ML estimates.

[ML-r2SCAN] Co7NiIn16 intermetallic (space group Fm-3m): predicted VBM–CBM gap = 0.00 eV
[ML-r2SCAN] V2W3Mo2 (space group C2/m): ΔEf = -0.08 eV/atom
[ML-r2SCAN] HfNb2ReSi3Tc3 (space group P-1): ΔEf = -0.61 eV/atom
[ML-r²SCAN+rVV10 with HSE06 band edges] tetragonal InGaAs2 (112) [zincblende (110)]/half-Heusler HoNiSb (110) heterostructure (remark: 4f levels left out): hole barrier from InGaAs2 into HoNiSb = -0.40 eV
[ML-r²SCAN+rVV10] amorphous Ta40La40Ti20 oxide (remark: a learned potential made the glass): volumetric mass density = 6.67 g/cm^3
[ML-G0W0 with spin-orbit coupling] ScAgPoO (space group P4/nmm): predicted VBM–CBM gap = 0.98 eV
[ML-r²SCAN with HSE06 band edges] WIr3/Si (110), with H segregated at the interface (remark: this method failed a lab check): Schottky barrier height for electrons = 0.61 eV
[ML-HSE06] PtSe2N2 (space group R-3m), Se vacancy (remark: further charges may be stable): (0/-) thermodynamic transition level above the valence band edge = 1.24 eV
[ML-r2SCAN] manganese aluminum cobalt germanide Mn3Al15CoGe2 (space group P-42m): plasma energy = 2.26 eV
[ML-PBEsol] Sc2C (space group I41/amd), (001) surface: WF = 3.27 eV
[an ML model of a learned potential] amorphous Se56As32Ge12: volumetric mass density = 4.15 g/cm^3
[ML-r²SCAN+rVV10] K2SnTe2S (space group P21/c): predicted VBM–CBM gap = 1.66 eV